{"compound": "amorphous S38Te28Ge26As8", "method": "an ML model of a learned potential", "density [g/cm³]": 3.92}
{"compound": "amorphous TiO2-SiO2-Sc2O3 (molar ratio 51.4:34.3:14.3)", "method": "an ML model of a learned potential", "density [g/cm³]": 3.47}
{"compound": "amorphous Al2O3-MgO (27.6 mol% MgO, balance Al2O3)", "method": "an ML model of a learned potential", "density [g/cm³]": 2.90}
{"compound": "amorphous As90Sn10 oxide", "method": "an ML model of a learned potential", "density [g/cm³]": 3.63}
{"compound": "amorphous Si56Sb44", "method": "an ML model of a learned potential", "density [g/cm³]": 4.58}
{"compound": "amorphous Se52Bi37S11", "method": "an ML model of a learned potential", "density [g/cm³]": 5.11}
{"compound": "amorphous Si37S34Ge29", "method": "an ML model of a learned potential", "density [g/cm³]": 3.08}
{"compound": "amorphous S34Si28Te28Ga10", "method": "an ML model of a learned potential", "density [g/cm³]": 3.12}